Al7Ag14GeIr7S30 in No. 2 | ML-r²SCAN | shear modulus G 26.9 GPa
Fe(110) on Sr-ended SrHfO3(101) (orthorhombic perovskite structure) | ML-r2SCAN+rVV10 with HSE06 band edges | n-type Schottky barrier 1.97 eV